Estimates, from a fitted model

# ML-estimated shear modulus [gigapascals]; ML-estimated volume per atom [Å³]; ML-estimated thermal conductivity [W/(m K)]; ML-estimated Debye temperature [K]; ML-estimated enthalpy of formation [eV atom⁻¹]
KBaF3, 19.4, 20.4, 2.42, 281, -3.67
CdTb₂Ge₂, 52, 22.3, 13.8, 296, -0.79
V₃N₂, 145, 9.90, 23.4, 672, -1.04
MgHo₂Na₃F₁₁, 29.5, 12.77, 1.94, 373, -3.84
Fe₁₂Yb, 71, 13.03, 17.6, 392, -0.01
Tb3AlFe18Ge19B, 82, 14.07, 1.98, 442, -0.30
NaScCoSb2, 24.2, 22.4, 2.55, 234, -0.60
NiMo, 106, 13.07, 36.2, 459, -0.06
SnMnF4, 19.4, 15.08, 1.24, 268, -2.59
CuSrSi₃, 50, 18.36, 37.8, 448, -0.31
SiNi₄Ge₂O₁₀, 79, 10.11, 4.34, 596, -1.88
Sn₄Pd₃, 35.8, 20.2, 27.2, 234, -0.52
Eu₂.₆Ca₀.₄In₁₅Co₂, 28.5, 23.8, 17.7, 192, -0.32
Ag₉Zn₃Pr₂As₇, 30.5, 19.63, 4.72, 219, -0.36
Al₀.₈Ni₆.₃₁I₀.₀₁Mn₀.₈₈, 82, 11.41, 33.3, 433, -0.23
Eu0.04Ca3.96As2.6 (I-43d), 25.5, 27.4, 1.89, 298, -1.28